These calculated values have been blurred a little, so none is exact.

In the approximate DFT (r2SCAN) description of Si migration by the interstitial mechanism in Ga2O3 (C2/m, β-phase, charge +4) (remark: In r2SCAN a form with the displaced host atom further from the guest, or the host further rearranged, lies up to 0.2 eV below the lowest compact form), the upper limit of the migration energy for three-dimensional diffusion is about 3.1 eV.
Estimated upper limit of the migration energy for three-dimensional diffusion for Sb diffusing interstitially in rhombohedral LiTaO₃ (lithium metatantalate) (#161, rhombohedral, +3 charge state) (approximate DFT (r2SCAN)): 4.92 eV.
The table lists the approximate DFT (r2SCAN) upper limit of the migration energy for three-dimensional diffusion for Hf diffusing interstitially in hexagonal ZnO (zinc monoxide) (#186, wurtzite, +4 charge state) as 2.16 eV.
Based on approximate DFT (r2SCAN), the upper limit of the migration energy for three-dimensional diffusion for vacancy-mediated C diffusion on the N sublattice in hexagonal TaN (tantalum(III) nitride) (#187, WC-type) is estimated at 6.6 eV.
Density functional theory with approximate DFT (r2SCAN) puts the upper limit of the migration energy for three-dimensional diffusion for Co diffusing interstitially in hexagonal AlN (aluminium nitride) (#186, wurtzite, +1 charge state, unpaired electrons: 2) at about 2.67 eV.
For the upper limit of the migration energy for three-dimensional diffusion of Ga diffusing interstitially in rhombohedral LiTaO₃ (lithium metatantalate) (#161, rhombohedral, +3 charge state), approximate DFT (r2SCAN) yields 2.05 eV.
Next is Au diffusing interstitially in tetragonal HfSiO₄ (hafnium(IV) silicate) (#141, zircon-type, -1 charge state), where approximate DFT (r2SCAN) puts the upper limit of the migration energy for three-dimensional diffusion at 0.77 eV.
In approximate DFT (r2SCAN), the upper limit of the migration energy for three-dimensional diffusion associated with Au diffusing interstitially in hexagonal SiC (carborundum) (#186, 4H, +1 charge state) is about 1.90 eV.
For reference, the approximate DFT (r2SCAN) upper limit of the migration energy for three-dimensional diffusion for Ge diffusing interstitially in hexagonal GaN (gallium mononitride) (#186, wurtzite, +4 charge state) (remark: In r2SCAN a form with the displaced host atom further from the guest, or the host further rearranged, lies up to 0.5 eV below the lowest compact form) is about 1.49 eV.
The upper-bound estimate of the (1 0 0) in-plane migration energy barrier for C migration by the vacancy mechanism in Al2O3 (C2/m, θ-phase, on O's site, paired with a vacancy of O, charge 0) (remark: r2SCAN's barrier changed by +0.39 eV from the smaller supercell to the larger, so it may not be converged in the cell's size), according to approximate DFT (r2SCAN), is 3.72 eV.
